Ti3AgN in Imma by ML-r2SCAN meta-GGA => absorptive part of the interband relative permittivity at 1.5 eV 25.3
Tl2PuSb2S6 in P-1 by ML-r²SCAN+rVV10 => separation between the lowest conduction band and the next one of the same spin 0.06 eV
LaCu2(0001)/rhombohedral LaAlO3(11-20) interface by ML-r²SCAN+rVV10 => minimum interfacial distance 2.21 angstrom
Sr3GaP3 in Cmce by ML-r2SCAN meta-GGA => universal anisotropy index A^U 0.182
Zn4PdO6 in R-3c by ML-r2SCAN meta-GGA => hole effective mass in the ab plane 2.18 mₑ
Eu3Al6Si2Ge4Se24 in P1 by ML-r2SCAN meta-GGA => spacing between the uppermost valence band and the next one of like spin 0.008 eV
Mo2IrNi in Pmm2 by ML-r2SCAN meta-GGA => absorptive part of the interband relative permittivity at 1 eV 45.6
Li3MnWO8 in R3m by ML-r2SCAN meta-GGA => wavenumber of the highest-lying longitudinal polar phonon 1006 cm^-1